Estimated by a model fitted to DFT

Calculations on Cl on N's site next to interstitial Li in wurtzite AlN [P63mc] with ML-estimated HSE06 (remark: shallow levels aren't counted) yield an Ec − ε(0/+) of 0.16 eV.
With ML-predicted HSE06, we obtain for the As vacancy neighboring P incorporated on the Ga sublattice in GaAs (gallium(III) arsenide) (remark: shallow levels aren't counted) an Ec − ε(+/2+) of 1.2 eV.
Calculations on a N interstitial defect neighboring a substitutional B impurity in Ge (germanium) with ML-predicted HSE06 (remark: shallow levels aren't counted) yield an Ec − ε(-/0) of 0.06 eV.
Calculations on a Li interstitial defect neighboring a Be interstitial defect in GaN (gallium(III) nitride) with ML-HSE06 (remark: shallow levels aren't counted) yield an Ec − ε(+/3+) of 0.32 eV.